Surrogate-model predictions

β-SiC, (N$_{i}$ + Be$_{Si}$) complex; ML-estimated HSE06; association energy (positive = bound) for Fermi energy at mid-gap 2.67 eV